Surrogate-model predictions

ML-HSE gives Mg on Hf's site next to W on Hf's site in HfO2 (Pca21) (remark: shallow levels aren't counted) a transition level above valence band (-6/-8) of 5.98 eV.